The numbers that follow are not calculations or measurements: all are machine-learned estimates of what the specified method would give. Some random noise has been added.

The minimum segregation energy (interface minus semiconductor interior, at the most favourable site) that ML-predicted DFT (r2SCAN) assigns to S on the Ge sublattice at the junction of a-Lu0.8Nb0.2O1.7 and Ge(100) (remark: an idealized interface; a learned potential made the glass) is -0.92 eV.
ML-predicted hybrid DFT (HSE06) | the P_Ge–Hfᵢ complex in Ge | binding energy Eb for neutral pair from neutral constituents (energy released on pairing) | 0.8 eV
System: F on Ge's site next to Sr on Si's site in zinc-blende SiGe (F-43m, an ordered alloy); functional: ML-predicted hybrid DFT (HSE06); binding energy Eb for neutral defects (positive means attraction): 3.8 eV.
The ML-predicted hybrid DFT (HSE06) binding energy E_b (energy released on pairing) for neutral pair from neutral constituents for a complex of H incorporated on the Se sublattice and As incorporated on the Se sublattice (H_Se–As_Se) in 2H-WSe2 is about 0.5 eV.
With ML-predicted hybrid DFT (HSE06), the binding energy E_b (positive means attraction) for neutral defects for a substitutional Br atom paired with a substitutional Mo atom in germanium is about 1.67 eV.
The table lists the ML-predicted hybrid DFT (HSE06) interstitial binding energy (relative to the existing neutral cluster and a distant neutral interstitial, positive if bound) for the BiV cluster in germanium (Ge) with a single Hf interstitial attached as 3.0 eV.
The entry for the Cu(111)/β-YF3-structured YF3(010) interface after the addition of B impurities at 1.4e15 cm⁻² (remark: not checked against measurements) records the ML-predicted DFT (r2SCAN) relaxed separation energy per unit area as 0.1 J/m².
ML-predicted hybrid DFT (HSE06) predicts the binding energy (positive if they attract) (between neutral defects) for the N-H pair (N_Ge–Hᵢ) in zinc-blende SiGe (F-43m, an ordered alloy) to be about 2.7 eV.
Density functional theory with ML-predicted hybrid DFT (HSE06) puts the E_bind (neutral defects, energy released on pairing) for Pd incorporated on the In sublattice complexed with Sb incorporated on the O sublattice in bixbyite indium(III) oxide at 0.8 eV.
ML-predicted r²SCAN+rVV10 | Al3Sc(111) in contact with Ti-terminated aluminium diboride-structured TiB2(0001) across an interface containing Si at a dose of 3.9e14 cm^-2 (remark: this method has passed no lab check, and failed one on pairs that react) | work of separation (relaxed, with the impurity staying on whichever surface gives the lower energy) | 3.37 J/m²
In the ML-predicted hybrid DFT (HSE06) description of Ni on Be's site next to interstitial Cr in wurtzite BeO (P63mc), the binding energy Eb (positive means attraction) for neutral defects is 3.69 eV.
Property: segregation energy (minimum dopant energy over interface sites minus its energy within the semiconductor); system: a single Cr interstitial placed at the Ir2Si (Co2Si type)-on-Si(111) interface (remark: an idealized interface); ML-predicted DFT (r2SCAN) value: -1.5 eV.
For the dopant segregation energy (best interface site relative to the semiconductor interior, negative if the interface is preferred) for the Au/Si(110) heterointerface hosting the Al_i defect (remark: an idealized interface), the ML-predicted DFT (r2SCAN) value is about -3.70 eV.
ML-predicted hybrid DFT (HSE06) puts the association energy (isolated defects minus complex) for neutral pair from neutral constituents for a F substitutional on As paired with an O substitutional on As in CuAu-type In0.5Ga0.5As (chemically ordered alloy) at 0.5 eV.
The ML-predicted r²SCAN+rVV10 result for the impurity-modified work of separation of a layer of Ru(0001) on a substrate of tugarinovite-structured MoO2(100) with an amount of Si equivalent to 2/3 ML sandwiched between them (remark: this method has passed no lab check, and failed one on pairs that react) is about 2.5 J/m².
